Calculated results with some random noise added

Compound  Symmetry  System  Theory  Remark  Result
ferroelectric orthorhombic HfO2  -  nearest-neighbor pair of a Sr_Hf substitution and carbon substituting for oxygen  approximate HSE06  -  defect-pair binding energy for C_O(0) + Sr_Hf(-2) → C_O–Sr_Hf(-2) 0.53 eV
α-Al2O3  -  Hf_Al-Zn_Al pair  approximate HSE06  -  complex binding energy with E_F at the valence band's top -0.41 eV
HfZrO4  Pc  single Si atom replacing Hf as a nearest neighbour of C on the O sublattice, an ordered alloy  approximate HSE06  the host may rearrange around C_O(+4)  binding energy with the Fermi level at mid-gap 3.12 eV
germanium  -  C_Ge-V_Ge pair  approximate HSE06  -  fixed-charge binding energy for C_Ge(0) + v_Ge(-3) → C_Ge–v_Ge(-3) 0.28 eV
bulk hexagonal BN  -  Be_B-O_N pair  approximate HSE06  -  energy released by the reaction Be_B(-1) + O_N(+1) → Be_B–O_N(0) 2.68 eV
α-quartz SiO2  -  Al atom occupying a Si site next to substitutional S on the O sublattice  approximate HSE06  -  binding energy (attraction positive) for Al_Si(+1) + S_O(+1) → Al_Si–S_O(+2) 3.88 eV
zircon-type HfSiO4  -  Si substituting for Hf paired with a H_i interstitial  approximate HSE06  -  binding energy (positive if they attract) (between neutral defects) 2.24 eV
bixbyite Y2O3  -  extra O atom between lattice sites paired with F occupying one O site at nearest-neighbour distance  approximate HSE06  F_O–O_i(-1) has rearranged away from the named sites  binding energy (positive if they attract) (Fermi level at the conduction band's bottom) 0.55 eV
litharge-type SnO  -  F on the O sublattice in the first coordination shell of one Ga atom in place of a host Sn atom  approximate HSE06  -  binding energy at E_F = the valence band's top 0.65 eV
diamond  -  Mg_C substitutional defect adjacent to one H atom in an interstitial position  approximate HSE06  -  binding energy (positive if they attract) (between neutral defects) 3.19 eV
4H-SiC  -  S on C's site next to interstitial O  approximate HSE06  -  binding energy in the neutral charge state 2.47 eV
zinc-blende GaP  -  O on P's site next to a vacancy of P  approximate HSE06  the host may rearrange around O_P–v_P(0); O_P–v_P can rearrange into a lower defect; v_P can rearrange into a lower defect  complex binding energy for total charge 0 1.33 eV
wurtzite GaN  P63mc  arsenic substituting for nitrogen next to an extra, interstitial gallium atom  approximate HSE06  -  binding energy (positive if they attract) (As_N(0) + Ga_i(+1) → As_N–Ga_i(+1)) 0.56 eV
alpha-BeO  -  single O vacancy in the first coordination shell of a single F atom replacing O  approximate HSE06  -  binding energy with pair and constituents neutral 0.87 eV
rutile GeO2  P42/mnm  Si_Ge substitution beside a N atom occupying an O site  approximate HSE06  -  energy gain upon N_O(0) + Si_Ge(0) → N_O–Si_Ge(0) -0.16 eV
beta-Si3N4  P63/m  single Hf atom replacing Si immediately neighbouring one Ge atom in place of a host Si atom  approximate HSE06  -  binding energy with the Fermi level at mid-gap 0.08 eV